Estimated by a model fitted to DFT

Calculations on Mo on Ga's site next to Mo on Ga's site in beta-Ga2O3 (space group C2/m) with ML-predicted hybrid DFT (HSE06) yield a binding energy for Mo_{Ga}⁰ + Mo_{Ga}⁺ → (Mo_{Ga}-Mo_{Ga})⁺ (positive = bound) of 0.12 eV.
Calculations on a complex of a N interstitial defect and an Au substitutional in diamond cubic elemental silicon with ML-predicted hybrid DFT (HSE06) yield a binding energy for Au_{Si}⁻ + Nᵢ⁰ → (Au_{Si}-Nᵢ)⁻ (positive = bound) of 1.41 eV.
Calculations on Se on As's site next to interstitial O in zinc-blende GaAs (space group F-43m) with ML-predicted hybrid DFT (HSE06) yield a binding energy for Se_{As}⁺ + Oᵢ⁰ → (Se_{As}-Oᵢ)⁺ (positive = bound) of 0.11 eV.
Calculations on a complex of a Cu interstitial defect and a Mg substitutional in diamond (carbon) with ML-estimated hybrid DFT (HSE06) yield a binding energy for Mg_{C}²⁻ + Cuᵢ⁺ → (Mg_{C}-Cuᵢ)⁻ (positive = bound) of 3.99 eV.
With ML-predicted hybrid DFT (HSE06), we obtain for a complex of a Li interstitial defect and a Co interstitial defect in sapphire (aluminum(III) oxide) a binding energy for Coᵢ⁺ + Liᵢ⁺ → (Coᵢ-Liᵢ)²⁺ (positive = bound) of -0.2 eV.
With ML-predicted hybrid DFT (HSE06), we obtain for a complex of a Cl substitutional on C and an Al substitutional on C in 4H-carborundum a binding energy for neutral defects (positive = bound) of 2.04 eV.
Calculations on a complex of a native N interstitial and a F interstitial defect in hexagonal gallium mononitride with surrogate hybrid DFT (HSE06) yield a binding energy for Fᵢ⁻ + Nᵢ⁺ → (Fᵢ-Nᵢ)⁰ (positive = bound) of 1.08 eV.
Calculations on a complex of a Te substitutional on N and a La substitutional on Al in wurtzite aluminium nitride with surrogate hybrid DFT (HSE06) yield a binding energy for La_{Al}⁰ + Te_{N}⁰ → (La_{Al}-Te_{N})⁰ (positive = bound) of 0.6 eV.